Surrogate-model predictions

## MAX-phase Ti2AlN (0001)/trigonal CaCd2As2 (10-11)
estimated r²SCAN+rVV10 results
remark: this method failed a lab check: work of separation
work of separation: 2.6 J m⁻²

## cubic YPt3 (100)/tetragonal CuAu (110)
estimated r²SCAN+rVV10 results
work of separation: 3.4 J m⁻²

## TiSi2-type RuAl2 (001)/orthorhombic Zn2SnO4 (101) [spinel (111)]
estimated r²SCAN+rVV10 results
work of separation: 1.6 J m⁻²

## Fm-3m Li2Te(111) on Pn-3m SiC2N4(111)
estimated r²SCAN+rVV10 results
work of separation: 0.8 J m⁻²

## CuAu (101)/SnO2-terminated BaSnO3 (001) interface
estimated r²SCAN+rVV10 results
remark: this method failed a lab check: a work of adhesion's change between two substrates
work of separation: 1.4 J m⁻²

## cubic SrMg (111)/orthorhombic Ag3Sn (100)
estimated r²SCAN+rVV10 results
work of separation: 1.6 J m⁻²

## tetragonal FeNi (001)/rhombohedral BiI3 (01-12)
estimated r²SCAN+rVV10 results
remark: this method failed a lab check: work of separation
work of separation: 1.5 J m⁻²

## Ti (0001)/ZrC (110) interface
estimated r²SCAN+rVV10 results
remark: this method has passed no lab check, and failed one on pairs that react
work of separation: 4.9 J m⁻²

## cubic ZrN (100)/rhombohedral KErTe2 (10-14)
estimated r²SCAN+rVV10 results
remark: this method failed a lab check: work of separation
work of separation: 1 J m⁻²

## orthorhombic Hf3AlN (021)/wurtzite-stannite Cu2MgSiSe4 (010)
estimated r²SCAN+rVV10 results
remark: this method failed a lab check: work of separation
work of separation: 1.9 J m⁻²

## Sb (0001)/MgSiN2 (100) interface
estimated r²SCAN+rVV10 results
remark: this method failed its lab check
work of separation: 0.8 J m⁻²

## P6/mmm TaB2(10-11) on P-6m2 WC(10-10)
estimated r²SCAN+rVV10 results
work of separation: 3.6 J m⁻²

## Pb(111) on TiC(110) (rock salt structure)
estimated r²SCAN+rVV10 results
remark: this method has passed no lab check, and failed one on pairs that react
work of separation: 2 J m⁻²

## fcc Cu (100)/rhombohedral CdCN2 (01-12)
estimated r²SCAN+rVV10 results
remark: this method failed a lab check: work of separation
work of separation: 1.1 J m⁻²

## hexagonal WC (10-10)/cubic Li3Sb (111)
estimated r²SCAN+rVV10 results
remark: this method failed a lab check: work of separation
work of separation: 1.6 J m⁻²

## R-3m Bi(01-12) on P4/mbm Nb3B2(110)
estimated r²SCAN+rVV10 results
work of separation: 2.9 J m⁻²

## Sr (001)/ZrSi (111) interface
estimated r²SCAN+rVV10 results
remark: this method has passed no lab check, and failed one on pairs that react
work of separation: 1.5 J m⁻²

## hexagonal Ru (0001)/rhombohedral RbDyO2 (0001)
estimated r²SCAN+rVV10 results
remark: this method failed a lab check: work of separation
work of separation: 0.4 J m⁻²

## rock-salt ThSe (100)/tetragonal BaTe3 (001)
estimated r²SCAN+rVV10 results
remark: this method failed a lab check: work of separation
work of separation: 1.1 J m⁻²

## Pnma CoB(001) on Fm-3m TiN(100)
estimated r²SCAN+rVV10 results
work of separation: 2.6 J m⁻²

## rutile IrO2 (110)/hexagonal TaB2 (10-11)
estimated r²SCAN+rVV10 results
work of separation: 2.7 J m⁻²

## W (110)/AlN (10−10) interface
estimated r²SCAN+rVV10 results
remark: this method failed its lab check
work of separation: 3.3 J m⁻²

## rhombohedral Bi (01-12)/bcc Li (110)
estimated r²SCAN+rVV10 results
work of separation: 1.4 J m⁻²

## P-62m Pd2Si(10-10) on Pm-3n Nb3Ge(111)
estimated r²SCAN+rVV10 results
work of separation: 4.1 J m⁻²